Estimates, from a fitted model

Columns: ML-estimated volume per atom [Å³/atom]; ML-estimated characteristic Debye temperature [K]; ML-estimated highest optical phonon frequency [cm⁻¹]
Ru3FeB3 = 10.00 533 655
Eu₃B₅O₁₂ = 10.41 549 1227
BaZr2 = 32.4 170 178
Cs₂VCoNiS₆ = 25.4 198 483
Rb6Mg2P5 = 31.6 200 385
K₂ZnCuC₆N₆ (P1̄) = 17.80 242 2120
NaPH₃NO₃ = 10.22 415 2871
BH4C6SeN2I3 = 17.62 175 3371
As₃H₁₄C₆N₂O₁₀ = 10.26 264 3009
Pm₂S₃ = 22.8 309 314
SrHo₂ZnO₅ = 13.17 409 674
In2Sb2H16C4Cl7N2 = 15.17 196 2708
KGdS₄ = 23.9 268 446
Er₃Pd₄Ge₄ = 18.10 281 239
Sr2MnO2Ag0.08Cu1.42S2 = 16.23 291 546
NdAlCu (P6̄2m) = 20.4 275 267
ordered Zn₀.₅Cd₀.₅C₂N₂O₂ = 13.62 284 2052
Ag2CoSnSe4 = 25.3 179 244
Mg₀.₉₅Cd₀.₀₅SiO₃ = 10.17 768 1039
TlZnISO₄ (P2₁/c) = 19.91 191 1139
Cu₃GeH₆C₂S₄O = 14.09 270 2655
Na₅Tl₂ = 30.2 155 172
EuI₃O₁₂ = 15.07 265 907
Lu₃Al₇Er = 19.84 364 334
YLiHfS₄ = 22.0 277 400
Ti₂VNi₂ = 13.75 369 321
Eu₂Tm₄CS₂O₈ = 15.06 326 980
Tl₄In₂Ge₀.₈Si₇.₂O₂₁ = 14.47 385 1137
HBi₄BrO₆ = 16.56 205 1306
PtS₈Cl₆ = 26.4 150 533
Al₄LaNaSe₈ = 25.4 227 426
SrH₉IO₅ (P1̄) = 11.86 271 3335